1. GaSb(110)–RhSb interface: ML-r²SCAN γ_int 0.5 J m-2
2. LaSi2 on Cd2SeTe(110): ML-r²SCAN γ_int -0.7 J m-2
3. β-Ga2O3(100)–Pd3Sn interface: ML-r²SCAN γ_int 1.6 J m-2
4. InAs(110)–Pt2Si interface: ML-r²SCAN γ_int 0.8 J m-2
5. 6H-SiC(000-1)–NiP interface: ML-r²SCAN γ_int 1.6 J m-2
6. InGaP2(110)–SrSi interface: ML-r²SCAN γ_int -0.5 J m-2
7. O-terminated diamond(001)–FeB4 interface: ML-r²SCAN γ_int -1.6 J m-2
8. Ti3Ir on CdZnTe2(001): ML-r²SCAN γ_int 0.4 J m-2
9. InAlAs2(001)–Ti interface: ML-r²SCAN γ_int -0.7 J m-2
10. NbB on AlGaAs2(001): ML-r²SCAN γ_int 1.6 J m-2
11. diamond(001)–AuIn2 interface: ML-r²SCAN γ_int 4.7 J m-2
12. InGaAs2(110)–MgY interface: ML-r²SCAN γ_int -2.1 J m-2
13. ZnO(10-10)–YIn interface: ML-r²SCAN γ_int -4.3 J m-2
14. AlSb(110)–ScGa interface: ML-r²SCAN γ_int 0.2 J m-2
15. TiNi on CdTe(001): ML-r²SCAN γ_int 0.5 J m-2
16. O-terminated diamond(111)–Re interface: ML-r²SCAN γ_int -2.3 J m-2